Q: What does ML-r2SCAN+rVV10 give for amorphous Al<sub>0.53</sub>Mg<sub>0.41</sub>Si<sub>0.06</sub>O<sub>1.32</sub> (remark: a learned potential made the glass)?
A: The mean cationic coordination number ⟨CN⟩ is 4.53.

Task: estimate the ML-r2SCAN+rVV10 result for amorphous Si84Zr16 oxynitride with 84% N (remark: a learned potential made the glass).
Answer: mean cationic coordination number ⟨CN⟩ 4.28

Task: estimate the ML-r2SCAN+rVV10 result for amorphous N77Ga23 oxide (remark: a learned potential made the glass).
Answer: mean cationic coordination number ⟨CN⟩ 4.18

Task: estimate the ML-r2SCAN+rVV10 result for amorphous aluminum hafnium oxynitride (Hf/(Al+Hf) = 0.31, N/(N+O) = 0.48) (remark: a learned potential made the glass).
Answer: mean cationic coordination number ⟨CN⟩ 4.70

Q: What does ML-r2SCAN+rVV10 give for amorphous hafnium yttrium oxynitride (Y/(Hf+Y) = 0.12, N/(N+O) = 0.5) (remark: a learned potential made the glass)?
A: The mean cationic coordination number ⟨CN⟩ is 5.87.

Task: estimate the ML-r2SCAN+rVV10 result for amorphous silicon boron oxynitride (B/(Si+B) = 0.25, N/(N+O) = 0.81) (remark: a learned potential made the glass).
Answer: mean cationic coordination number ⟨CN⟩ 3.78

Task: estimate the ML-r2SCAN+rVV10 result for amorphous Zr<sub>0.66</sub>Ba<sub>0.34</sub>O<sub>1.66</sub> (remark: a learned potential made the glass).
Answer: mean cationic coordination number ⟨CN⟩ 6.45

Q: What does ML-r2SCAN+rVV10 give for amorphous Ta49Al34Si17 oxide (remark: a learned potential made the glass)?
A: The mean cationic coordination number ⟨CN⟩ is 4.86.

Q: What does ML-r2SCAN+rVV10 give for amorphous Sb61Mg20Ga14Sn5 oxide (remark: a learned potential made the glass)?
A: The mean cationic coordination number ⟨CN⟩ is 5.32.

Task: estimate the ML-r2SCAN+rVV10 result for amorphous Hf<sub>0.38</sub>B<sub>0.35</sub>La<sub>0.2</sub>Ba<sub>0.07</sub>O<sub>1.66</sub> (remark: a learned potential made the glass).
Answer: mean cationic coordination number ⟨CN⟩ 5.64

Q: What does ML-r2SCAN+rVV10 give for amorphous Si50Pt34Al16 oxynitride with 16% N (remark: a learned potential made the glass)?
A: The mean cationic coordination number ⟨CN⟩ is 4.33.

Q: What does ML-r2SCAN+rVV10 give for amorphous Sn<sub>0.5</sub>B<sub>0.26</sub>Ge<sub>0.24</sub>O<sub>1.87</sub> (remark: a learned potential made the glass)?
A: The mean cationic coordination number ⟨CN⟩ is 4.85.

Q: What does ML-r2SCAN+rVV10 give for amorphous Ta72Pb28 oxide (remark: a learned potential made the glass)?
A: The mean cationic coordination number ⟨CN⟩ is 5.73.

Q: What does ML-r2SCAN+rVV10 give for amorphous Cr66B18Rh16 oxide (remark: a learned potential made the glass)?
A: The mean cationic coordination number ⟨CN⟩ is 4.64.

Q: What does ML-r2SCAN+rVV10 give for amorphous Sn56B33Ga11 oxide (remark: a learned potential made the glass)?
A: The mean cationic coordination number ⟨CN⟩ is 4.99.

Task: estimate the ML-r2SCAN+rVV10 result for amorphous Sn<sub>0.46</sub>Ga<sub>0.39</sub>Ca<sub>0.15</sub>O<sub>1.66</sub> (remark: a learned potential made the glass).
Answer: mean cationic coordination number ⟨CN⟩ 5.44